Pd₂Cu₆Sc₃Y₂ (P4mm, #99) by ML-DFT (PBEsol) => intrinsic resistivity at 300 K 21.0 micro-ohm cm
Dy3GaSn4 (P-6) by ML-r2SCAN meta-GGA => intrinsic resistivity at 300 K 32.3 micro-ohm cm
yttrium disilicide (YSi₂) (P4/nmm, #129) by ML-PBEsol + spin-orbit coupling => intrinsic resistivity at 300 K 25.2 micro-ohm cm
RhRuAs (F4̄3m, #216) by ML-PBEsol + spin-orbit coupling => intrinsic resistivity at 300 K 11.7 micro-ohm cm
SrCuGe (P63/mmc) by ML-r2SCAN meta-GGA => intrinsic resistivity at 300 K 27.1 micro-ohm cm
In₃Fe₂ (P3̄m1, #164) by ML-r2SCAN meta-GGA => intrinsic resistivity at 300 K 28.1 micro-ohm cm
RhTa₃ (Imma, #74) by ML-r2SCAN meta-GGA => intrinsic resistivity at 300 K 18.8 micro-ohm cm
Ta₃Mn₇SiIr₇ (P4̄2₁m, #113) by ML-DFT (PBEsol) => intrinsic resistivity at 300 K 94 micro-ohm cm
FeCo10B3 (Cmc21) by ML-r2SCAN meta-GGA => intrinsic resistivity at 300 K 41.5 micro-ohm cm
Sc₄GeSe₃ (Cmmm, #65) by ML-r2SCAN meta-GGA => intrinsic resistivity at 300 K 25.0 micro-ohm cm
Co₆La₅ (Cmmm, #65) by ML-r2SCAN meta-GGA => intrinsic resistivity at 300 K 129 micro-ohm cm
TaTiC (Pmm2, #25) by ML-r2SCAN meta-GGA => intrinsic resistivity at 300 K 25.7 micro-ohm cm
Zn₃Zr₆Hf₁₂N₂O₃ (P6₃/mmc, #194) by ML-DFT (PBEsol) => intrinsic resistivity at 300 K 121 micro-ohm cm
Ga₈Cu₃Er₃ (P1, #1) by ML-r2SCAN meta-GGA => intrinsic resistivity at 300 K 32.6 micro-ohm cm
FeIr3 (Pm-3m) by ML-PBEsol + spin-orbit coupling => intrinsic resistivity at 300 K 24.3 micro-ohm cm
Ge3MoN4 (C2/m) by ML-r2SCAN meta-GGA => intrinsic resistivity at 300 K 39.6 micro-ohm cm
Au₄Tb₉Ba₂ (Cm, #8) by ML-r2SCAN meta-GGA => intrinsic resistivity at 300 K 204 micro-ohm cm
Pt₂PdMg₃ (Cmm2, #35) by ML-r2SCAN meta-GGA => intrinsic resistivity at 300 K 5.2 micro-ohm cm
La3Y6Fe2Sn4Ir3 (I4mm) by ML-PBEsol + spin-orbit coupling => intrinsic resistivity at 300 K 135 micro-ohm cm
Ga₆Rh₇Pd₄ (R3m, #160) by ML-r2SCAN meta-GGA => intrinsic resistivity at 300 K 28.6 micro-ohm cm
Al₂SiNiPt₁₀ (Pnma, #62) by ML-r2SCAN meta-GGA => intrinsic resistivity at 300 K 38.3 micro-ohm cm
Ga₂Ni₃Yb (P2, #3) by ML-PBEsol + spin-orbit coupling => intrinsic resistivity at 300 K 35.3 micro-ohm cm
GaAuTe₂ (P4₂/mbc, #135) by ML-DFT (PBEsol) => intrinsic resistivity at 300 K 55 micro-ohm cm
Os₃Ga₉AlLa₃ (P1̄, #2) by ML-PBEsol + spin-orbit coupling => intrinsic resistivity at 300 K 111 micro-ohm cm
TiMn8Mo3C12 (P4/mmm) by ML-DFT (PBEsol) => intrinsic resistivity at 300 K 56 micro-ohm cm
SrAg₂Dy (Fm3̄m, #225) by ML-r2SCAN meta-GGA => intrinsic resistivity at 300 K 20.8 micro-ohm cm
zirconium carbosulfide (Zr₂CS) (P6₃/mmc, #194) by ML-r2SCAN meta-GGA => intrinsic resistivity at 300 K 16.4 micro-ohm cm
WTi₇ (Fm3̄m, #225) by ML-DFT (PBEsol) => intrinsic resistivity at 300 K 95 micro-ohm cm
Cu₃As₃PPd (P6₃/mmc, #194) by ML-r2SCAN meta-GGA => intrinsic resistivity at 300 K 31.5 micro-ohm cm
Fe₅MnB₃ (I4/mcm, #140) by ML-DFT (PBEsol) => intrinsic resistivity at 300 K 41.6 micro-ohm cm
TiZr₃Hf₈S₆N₃ (C2/m, #12) by ML-r2SCAN meta-GGA => intrinsic resistivity at 300 K 79 micro-ohm cm
AgZr₃ (Pm3̄n, #223) by ML-PBEsol + spin-orbit coupling => intrinsic resistivity at 300 K 50 micro-ohm cm